Si(110) contacted by Lu5Si3, with Mg segregation by ML-DFT (r2SCAN) → γ_int 0.7 J/m²
a-Ge28As33Te39 by ML-r2SCAN with HSE06's shift (remark: a learned potential made the glass; this method failed a lab check) → estimated Tauc gap 0.6 eV
monoclinic Ca6ZnInSbTe7 [Pm] by ML-r2SCAN+rVV10 → K_0 39 GPa
monoclinic SrBTaO5 [C2/c] by ML-hybrid DFT (HSE06) (remark: without LO-TO splitting) → highest phonon wavenumber at q = 0 (without LO–TO splitting) 1089 cm^-1
triclinic Ba2ZnSm6O12 (-1 1 3) [P-1], from the bulk band edges by ML-hybrid DFT (HSE06) (remark: 4f levels left out) → ionization potential (IP) 5.7 eV
Hf2Ta2O9 gate dielectric on Ga2AsSb by ML-r2SCAN with hybrid band edges (remark: a learned potential made the glass; this method failed a lab check) → CBO (barrier for electrons) 2.0 eV
Ga0.6875Al0.3125As/Ga0.6875In0.3125P heterojunction grown on InP(001) by ML-HSE06 with spin–orbit coupling (remark: this method failed a lab check) → hole barrier from Al0.3125Ga0.6875As into In0.3125Ga0.6875P 0.2 eV
orthorhombic SrZn3Si3 (1 0 0) [Cmcm] by ML-DFT (r2SCAN) → γ_surf 0.8 J/m²
orthorhombic Pb2IrO6 [Pca21], V_Pb, in the growth that favours it most by ML-r2SCAN with HSE06 band edges (remark: further charges may be stable) → formation energy ΔE_f with the Fermi level at the center of the bandgap 2.9 eV
1L PdS2 on an Y(0001) electrode by ML-r2SCAN+rVV10 → unrelaxed work of adhesion 6.1 J/m²
orthorhombic Na2PtO2(001)/orthorhombic Li2PdO2(001) stack by ML-r2SCAN+rVV10 with HSE06 band edges → hole barrier from Na2PtO2 into Li2PdO2 0.5 eV
amorphous 69.8ZnO·16Ga2O3·11.8SnO2·2.4In2O3 by ML-r2SCAN+rVV10 (remark: a learned potential made the glass) → material density 5.7 g/cm3